Provenance: each value below was estimated by a machine-learned model emulating the named method, and none was calculated or measured. Some random noise has been added.

The estimated HSE06 sequential binding energy (energy with which the preformed neutral cluster holds one further neutral interstitial) for interstitial O bound to a single Zn4V defect in diamond-cubic Ge (Fd-3m) is 2.93 eV.
The estimated r2SCAN+rVV10 number for the relaxed work of separation of Tl(0001) on C40-structured TaSi₂(101̄1) with Si impurities at 6.8e14 cm⁻² where the two meet (remark: this method has passed no lab check, and failed one on pairs that react) is 1.2 J m⁻².
Within the estimated HSE06 approximation, the binding energy (positive means attraction) for neutral pair from neutral constituents for N(O)–Sc(Si) in tetragonal ZrSiO₄ (I4₁/amd) takes the value 0.1 eV.
If estimated HSE06 is used for a carbon–carbon defect pair (Cᵢ–Cᵢ) in baddeleyite (ZrO₂), the resulting binding energy for neutral defects (isolated defects minus complex) is 1.4 eV.
The predicted pair binding energy for neutral pair from neutral constituents (positive if bound) for vanadium on Si's site next to interstitial Fe in zinc-blende SiGe (F-43m, an ordered alloy), using estimated HSE06, is 1.5 eV.
According to estimated r²SCAN, the work of separation (relaxed separated slabs minus the joined interface, per unit area, with the impurity on its preferred side) for Cu(111) on β-YF3-structured YF₃(010) with an amount of O equivalent to 0.15 ML trapped beneath the film (remark: not checked against measurements) equals 0.43 J m⁻².
The pair binding energy (positive = bound) for neutral pair from neutral constituents that estimated HSE06 assigns to Ti on In's site next to interstitial Al in zinc-blende InP (F-43m) is about 0.6 eV.
Applied to interstitial Mo at the plane of contact between Y₅Ge₃ and Si(001) (remark: an idealized interface), estimated r²SCAN gives the segregation energy per atom (most stable interface position minus a position inside the semiconductor) as about -1.61 eV.
Here the pair binding energy for neutral pair from neutral constituents (positive if bound) for C at the O position paired with C at the O position in alpha-Al2O3 is given by estimated HSE06 as 2.1 eV.
The estimated r²SCAN data give the bulk-to-interface segregation energy for substitutional Te on the Si site at the interface that Si(001) forms with NbAu₂ (remark: an idealized interface) as -1.1 eV.
What does estimated r2SCAN+rVV10 give for the interfacial work of separation of the Au(001)-on-scheelite-structured HfGeO₄(001) interface carrying S at 1/3 monolayer coverage (remark: this method failed a lab check: a work of adhesion's change between two substrates)? 0.2 J m⁻².
Estimated HSE06 | one Nb atom in an interstitial position bound to a vacant site bordered by three Se in substitutional positions in Si-I | neutral-interstitial binding energy | 1.6 eV
Here the attachment energy (one extra neutral interstitial joining a neutral cluster, positive if bound) for diamond cubic silicon containing an interstitial Zr atom attached to a vacancy with three Zn on neighbouring lattice sites is given by estimated HSE06 as about 2.8 eV.
In this work, the binding energy (positive if they attract) (between neutral defects) for a pair made of substitutional Li on the Ge site and an interstitial Ta atom in zinc-blende SiGe (ordered alloy) at the estimated HSE06 level is about 2.3 eV.
In this work, the binding energy (positive if they attract) (between neutral defects) for the complex formed by an iron substitutional on silicon and zirconium at an interstitial site (Fe$_\text{Si}$–Zr$_\text{i}$) in zinc-blende SiGe (ordered alloy structure) at the estimated HSE06 level is 2.2 eV.
Applied to a lithium–tungsten defect pair (Li_{Mo}–W_{i}) in molybdenite (MoS2) (P63/mmc, No. 194), estimated HSE06 gives the complex binding energy (neutral pair from neutral constituents, energy released on pairing) as about 3.62 eV.
Evaluating the pairing energy for neutral defects (energy released on pairing) for a defect pair of B at the Ge position and a B interstitial defect (B_Ge–B_i) in zinc-blende SiGe (F-43m, an ordered alloy) with estimated HSE06 gives about 2.5 eV.
For the P-on-Ge substitution placed at the Sc₀.₉Si₀.₁O₁.₅₅-on-Ge(001) interface (remark: an idealized interface; a learned potential made the glass), estimated r²SCAN gives the segregation energy (dopant energy at the best interface site minus that inside the semiconductor) as about -1.2 eV.
